Machine-learning estimates, not calculations

ML-estimated r2SCAN+rVV10 gives Pm-3n Mo3Si(100) on R3m Sb2TeSe2(0001) (remark: this method failed a lab check: work of separation) a work of separation of 2.27 J/m².